crystal  symmetry  system  theory  result
InPt4La  Cmmm, no. 65  -  ML-r2SCAN  bulk modulus 162 GPa
HgCaRbBr5  C2/c, no. 15  -  ML-r²SCAN+rVV10  mean electron effective mass 0.55 electron masses
Li2ZnSnS4  Pc  (010) surface  an ML model of the study of adsorption in HSE06 (starting from r²SCAN's structures)  adsorption energy of NH3 by HSE06 -0.99 eV
(101) OsZn surface  Pmma, no. 51  -  ML-r2SCAN  work function 4.53 eV